Estimates for ideal, clean interfaces

- Pm-3m TiIr3(111) on F-43m CdTe(111)B: ML-predicted r2SCAN+rVV10 (remark: this method failed a lab check: work of separation) W_sep 2 J m-2